# Machine-learning estimates (not first-principles results)

When interstitial F in LaInF4 (C2/c) is calculated with ML-r2SCAN with HSE06 band edges (remark: further charges may be stable), the (0/-1) charge transition level above the VBM is 1.03 eV.

We ran ML-r2SCAN with HSE06 band edges on C on Si's site in TiFeRuSi (F-43m) (remark: further charges may be stable) and found that its (0/-1) charge transition level above the VBM is 0.76 eV.

We ran ML-HSE06 on Mn on Si's site in Si2Se3S (Cm) (remark: further charges may be stable) and found that its (0/-1) charge transition level above the VBM is 0.99 eV.

We ran ML-r2SCAN+rVV10 with HSE06 band edges on Hg on Li's site in Li2MgHgP2 (I-42d) (remark: further charges may be stable) and found that its (0/-1) charge transition level above the VBM is 1.49 eV.

When a Be-site vacancy in triclinic BeAl2S4 (No. 1) is calculated with ML-HSE06 (remark: further charges may be stable), the (0/-1) charge transition level above the VBM is 1.25 eV.

When a Na-for-Ba substitution in orthorhombic Ba2Ga6O11 (No. 58) is calculated with ML-HSE06 (remark: further charges may be stable), the (0/-1) charge transition level above the VBM is 0.69 eV.

When a Sb-for-Te substitution in cubic ordered CdTe0.75Se0.25 (No. 215) is calculated with ML-r2SCAN+rVV10 with HSE06 band edges (remark: further charges may be stable), the (0/-1) charge transition level above the VBM is 0.45 eV.

We ran ML-HSE06 on a C-for-N substitution in β-lithium boron nitride (remark: further charges may be stable) and found that its (0/-1) charge transition level above the VBM is 1.71 eV.

We ran ML-HSE06 on a Mg-for-B substitution in orthorhombic boron oxide (B2O3) (No. 36) (remark: further charges may be stable) and found that its (0/-1) charge transition level above the VBM is 1.37 eV.

We ran ML-DD-RSH-CAM on a Sn-for-In substitution in rhombohedral Hg3In2O6 (No. 146) (remark: further charges may be stable) and found that its (0/-1) charge transition level above the VBM is 3.32 eV.

When a Li-for-Mg substitution in α-magnesium nitride is calculated with ML-HSE06 (remark: further charges may be stable), the (0/-1) charge transition level above the VBM is 0.66 eV.

We ran ML-r2SCAN with HSE06 band edges on a Sr-site vacancy in hexagonal SrAgP (No. 189) (remark: further charges may be stable) and found that its (0/-1) charge transition level above the VBM is 0.00 eV.